| formula | space group | theory | spin polarisation of current [%] |
|---|---|---|---|
| Hf₃CoPRh₂I₂ | Cccm, orthorhombic | ML-DFT-r2SCAN | 5 |
| CuY₄Si₃ | Pmm2, orthorhombic | ML-DFT-r2SCAN | 19 |